Rough figures, taken from calculations and perturbed at random

At the approximate HSE06 level, an extra, interstitial hydrogen atom in silicon shows a +1/-1 thermodynamic level below the CBM of 0.68 eV.
At the approximate HSE06 level, a missing Zr atom in monoclinic ZrO2 (remark: the host may rearrange around v_Zr(-1); v_Zr can rearrange into a lower defect) shows an energy of the -1/-4 transition below the conduction band bottom of 3.3 eV.
At the approximate HSE06 level, a vanadium-on-Si substitution neighboring a S-on-C substitution in 4H-SiC shows a (3+/2+) thermodynamic transition level below the conduction band edge of 2.69 eV.
According to approximate HSE06, B substituting for Be next to a vacancy on the Be site in wurtzite BeO has a charge transition level (-1/-3) below the conduction band minimum of 1.7 eV.
At the approximate HSE06 level, C substituting for O with substitutional Mg on the Hf site as its nearest neighbour in ferroelectric orthorhombic HfO2 shows a E_C − ε(+1/-1) of 2.83 eV.